Approximate values from a learned model for real and hypothetical materials:

According to ML-r²SCAN+rVV10, the P6₃/mmc Tc(0001)/Fm3̄m InTe(100) interface has a shortest film–substrate distance of 2.72 Å. According to ML-r²SCAN+rVV10, P42/mnm RuO2(100) on P-4m2 Ga2AsP(112) [zincblende (110)], fit 3 has a shortest film–substrate distance of 1.77 Å. According to ML-r²SCAN+rVV10, the P6₃/mmc Cd(101̄0)/I4/mcm Nb₅Ge₃(110) interface, coincidence cell 3 has a shortest film–substrate distance of 2.82 Å. According to ML-r²SCAN+rVV10, P4/mmm MnIr(110) on P-3m1 BaMg2Bi2(0001) has a shortest film–substrate distance of 2.67 Å. According to ML-r²SCAN+rVV10, the Pm3̄m PrHg(100)/C2/m GaTe(201̄) interface has a shortest film–substrate distance of 3.03 Å. According to ML-r²SCAN+rVV10, the Fm3̄m CaF₂(111)/Fm3̄m Cs₂SnCl₆(111) interface has a shortest film–substrate distance of 3.04 Å. According to ML-r²SCAN+rVV10, the Pm3̄m YZn(110)/Pnma Cr₃C₂(100) interface has a shortest film–substrate distance of 2.33 Å. According to ML-r²SCAN+rVV10, the Pnma SrZnO₂(001)/Fd3̄m MgRh₂O₄(111) interface has a shortest film–substrate distance of 1.91 Å. At the ML-r²SCAN+rVV10 level, the Fm3̄m SrSe(100)/I4₁/amd YSi₂(001) interface shows a shortest film–substrate distance of 2.76 Å. At the ML-r²SCAN+rVV10 level, the Fm3̄m KCl(110)/R3̄m RbTmS₂(0001) interface shows a shortest film–substrate distance of 3.20 Å. At the ML-r²SCAN+rVV10 level, the Fm3̄m CaO(100)/P6₃mc ZnS(0001)A [4H polytype] interface shows a shortest film–substrate distance of 1.93 Å. According to ML-r²SCAN+rVV10, the Fm3̄m GeTe(110)/F4̄3m TbNiSb(110) interface has a shortest film–substrate distance of 2.45 Å. According to ML-r²SCAN+rVV10, the F4̄3m SiC(110)/Pm3̄m CsPbF₃(110) interface has a shortest film–substrate distance of 1.61 Å. At the ML-r²SCAN+rVV10 level, the I4̄3d Sc₄C₃(100)/I4/mmm BaO₂(001) interface shows a shortest film–substrate distance of 1.91 Å. According to ML-r²SCAN+rVV10, the Fm3̄m NiSi₂(110)/I4̄2d CuGaS₂(110) interface has a shortest film–substrate distance of 2.25 Å. According to ML-r²SCAN+rVV10, Fm-3m Ag(110) on I-4 ZnAl2Se4(100) has a shortest film–substrate distance of 2.56 Å.